ML-HSE06 + SOC gives In₀.₇₅Al₀.₂₅As₀.₈₇₅Sb₀.₁₂₅/In₀.₄₃₇₅Ga₀.₅₆₂₅As₀.₃₁₂₅Sb₀.₆₈₇₅ on GaAs(001) a predicted first layer's gap of 0.69 eV. ML-HSE06 + SOC gives HgCdS (56.25% Hg)/AlAs on Hg₀.₆₈₇₅Zn₀.₃₁₂₅Se(001) a predicted first layer's gap of 0.89 eV. ML-HSE06 + SOC gives In0.4375Ga0.5625As/In0.3125Al0.6875As0.8125Sb0.1875 on AlAs0.4375Sb0.5625(001) a predicted first layer's gap of 0.496 eV. ML-HSE06 + SOC predicts that InGaAs (43.75% In)/AlGaSb (6.25% Al) on GaSb(001) has a predicted first layer's gap of 0.243 eV. ML-HSE06 + SOC gives GaAsSb (68.75% Sb)/InAsP (81.25% P) on GaAs(110) a predicted first layer's gap of 0.499 eV. ML-HSE06 + SOC predicts that ZnS₀.₂₅Se₀.₁₂₅Te₀.₆₂₅/In₀.₁₈₇₅Al₀.₇₅Ga₀.₀₆₂₅As on InP(001) has a predicted first layer's gap of 1.84 eV. ML-HSE06 + SOC gives Hg0.6875Zn0.3125S/In0.5Ga0.5P on GaAs(001) a predicted first layer's gap of 1.03 eV. ML-HSE06 + SOC gives CdSSe (87.5% Se)/In₀.₆₈₇₅Al₀.₃₁₂₅As₀.₁₈₇₅Sb₀.₈₁₂₅ on InAs₀.₃₁₂₅Sb₀.₆₈₇₅(001) a predicted first layer's gap of 0.88 eV. ML-HSE06 + SOC predicts that Si0.125Ge0.875/In0.5625Ga0.4375P on Si0.625Ge0.375(001) has a predicted first layer's gap of 0.75 eV. ML-HSE06 + SOC predicts that Zn₀.₈₇₅Cd₀.₀₆₂₅Mg₀.₀₆₂₅Se/GaPSb (31.25% Sb) on GaAs(001) has a predicted first layer's gap of 2.27 eV. ML-HSE06 + SOC predicts that Ge/In₀.₁₈₇₅Al₀.₂₅Ga₀.₅₆₂₅P on Si₀.₂₁₈₇₅Ge₀.₇₈₁₂₅(001) has a predicted first layer's gap of 0.73 eV. ML-HSE06 + SOC gives In₀.₁₈₇₅Al₀.₁₂₅Ga₀.₆₈₇₅As₀.₆₈₇₅P₀.₃₁₂₅/SiGe (87.5% Ge) on Ge(110) a predicted first layer's gap of 1.57 eV. ML-HSE06 + SOC gives ZnCdTe (62.5% Zn)/ZnSe on Zn₀.₇₅Cd₀.₂₅Te(001) a predicted first layer's gap of 1.62 eV. ML-HSE06 + SOC predicts that AlGaAs (12.5% Al)/In₀.₁₈₇₅Al₀.₈₁₂₅As₀.₅P₀.₅ on GaAs(001) has a predicted first layer's gap of 1.44 eV. ML-HSE06 + SOC predicts that GaAsSb (93.75% Sb)/InAlAs (68.75% In) on GaAs(001) has a predicted first layer's gap of 0.487 eV. ML-HSE06 + SOC predicts that Si₀.₁₂₅Ge₀.₇₅Sn₀.₁₂₅/Si on Si₀.₂₅Ge₀.₇₅(001) has a predicted first layer's gap of 0.525 eV.